A fitted model's guesses for real and hypothetical materials (not first-principles results).

When an isolated Ge impurity in hexagonal Mg (space group P6₃/mmc) is calculated with ML-r2SCAN, the solution energy referenced to the solute's elemental chemical potential is -0.24 eV.
When trigonal VAg₁₀Sn (space group P3̄c1) is calculated with ML-r2SCAN, the incompressibility is 98 GPa.
When FeCoS2 (space group Cmme) (at 300 K) is calculated with ML-r2SCAN, the isotopically pure lattice thermal conductivity is 11.6 W/(m·K).
When Ta₀.₆₆Hf₀.₂Al₀.₁₄O₂.₂₆ glass is calculated with ML-r2SCAN (remark: a learned potential made the glass), the εs is 16.4.
We ran ML-r2SCAN+rVV10 on P63mc Ru7B3(10-10) on P63/mmc Co(10-10) (remark: this method failed a lab check) and found that its interfacial work of separation is 4.75 J m⁻².
When trigonal Ba₃ScNb₂O₉ (space group P3̄m1) is calculated with ML-r2SCAN, the incompressibility is 167 GPa.
When RbRh2As2 (space group P213) is calculated with ML-r2SCAN, the incompressibility is 63 GPa.
We ran ML-r2SCAN+rVV10 with HSE06 band edges on C on P's site in P (space group P-1) (remark: further charges may be stable) and found that its donor level (+/0) above Ev is 0.36 eV.
When migration of the La interstitial in cubic La₂O₃ (space group Ia3̄) (ion charge: 3, path: the easiest) is calculated with ML-HSE06 on a learned potential's paths, the diffusion barrier is 1.13 eV.
When monoclinic BaPa₂C₈ (space group Cm) is calculated with ML-HSE06, the predicted bandgap is 0.00 eV.
We ran ML-r2SCAN and r2SCAN+rVV10 on triclinic C₅H₁₆NO₅P (space group P1̄) and found that its electronic dielectric constant is 2.33.
When orthorhombic Dy₂ZrO₅ (space group Cmcm) is calculated with ML-r2SCAN, the modulus of rigidity (G) is 52 GPa.
When the Ca₀.₅Sr₀.₅TiO₃/NaTaO₃ heterojunction, strained to SrHfO₃ (001) is calculated with an ML model of a dielectric-dependent hybrid + SOC (remark: this method failed a lab check), the band offset VBM(Sr₀.₅Ca₀.₅TiO₃) − VBM(NaTaO₃) is 0.32 eV.
We ran ML-r2SCAN+U on triclinic Ba₂Gd₂V₂Pt₃O₁₄ (space group P1) and found that its incompressibility is 142 GPa.
When the neutral V(O) defect in monoclinic Gd₂RuO₆ (space group C2/c) (O-rich) is calculated with ML-r2SCAN, the E_f is 1.78 eV.
We ran ML-r2SCAN+rVV10 on BaSrCaBr6 (space group P-31c) and found that its electron effective mass is 0.45 m₀.
When triclinic CsSn₂VBr₈ (space group P1̄) is calculated with ML-r2SCAN+U+rVV10, the electron effective mass is 11.5 m₀.
We ran ML-r2SCAN+rVV10 on trigonal PbMn₂O₆ (space group P3̄1m) (remark: without LO-TO splitting) and found that its maximum zone-center phonon frequency (no LO-TO splitting) is 682 cm^-1.
We ran ML-r2SCAN on orthorhombic KSrF₃ (space group P2₁2₁2₁) and found that its effective hole mass is 16.8 m₀.
We ran ML-r2SCAN with HSE06 band edges on NiAl in contact with 4H-SiC(0001) (remark: this method failed a lab check) and found that its φBn is 1.30 eV.
When Hg3Ga4Al2 (space group P-6m2) is calculated with ML-r2SCAN, the incompressibility is 54 GPa.
We ran ML-r2SCAN on SrAu2Zn4 (space group P42/mnm) and found that its modulus of rigidity (G) is 22.7 GPa.
We ran ML-r2SCAN+rVV10 on Au(111) (Fm3̄m) on top of KHoSe₂(0001) (R3̄m), fit 3 (remark: this method failed a lab check) and found that its interfacial work of separation is 0.45 J m⁻².
We ran ML-r2SCAN on monoclinic HfTaRhRuSi₂ (space group Cm) (temperature: 300) and found that its isotopically pure average lattice thermal conductivity at 300 K (r2SCAN, BTE) is 15.3 W/(m·K).